Formula  Space group  System  Theory  Remark  Result
LiSbS₂  C2/m, no. 12  -  ML-r2SCAN  -  bulk modulus 30.3 GPa
GaN(101̄0) with a VPd₂ overlayer  -  -  ML-r2SCAN with HSE06 band edges  this method failed a lab check  electron barrier 0.87 eV
amorphous Sb41Ge12Se29Te18  -  -  ML-r2SCAN+D3  a learned potential made the glass  formation energy -0.05 eV/atom
Bi₃Ni/a-SiO₂ interface  -  -  ML-r2SCAN  a learned potential made the glass; this method failed a lab check  effective work function 4.08 eV
osmium tetrafluoride (OsF₄)  Cmmm, no. 65  -  ML-HSE06  -  electronic permittivity 2.86
C2/m TaSb2(10-1) on I4/mcm Zr2Ni(110)  -  -  ML-r2SCAN+rVV10  this method failed a lab check  work of separation 2.80 J/m²
RuGa2  Fddd  Ag on Ga's site  ML-r2SCAN with HSE06 band edges  further charges may be stable  transition level above valence band (+1/0) 0.01 eV
Y6Ag2Ge  P-62m  -  ML-PBEsol  -  phonon-limited resistivity at 300 K 140 μΩ cm
glassy Sc₀.₈₆Al₀.₁₄O₁.₅  -  -  ML-r2SCAN with HSE06's shift  a learned potential made the glass; this method failed a lab check  predicted Tauc gap 5.47 eV
Zr8O3N6  R-3m  -  ML-r2SCAN  -  predicted band gap 0.00 eV
BaIn₂F₈  C2/m, no. 12  -  ML-HSE06  -  predicted band gap 6.21 eV
CdSTe (Te content 12.5%)/InP, (001) orientation, at the in-plane lattice constant of InP  -  -  ML-HSE06 + spin-orbit coupling  this method failed a lab check  electron barrier from the first layer into the second 0.20 eV